# ML estimates for real and hypothetical materials

When trigonal Mn₉InSn₂ (space group No. 165) is calculated with ML-DFT-PBEsol, the G is 61 GPa.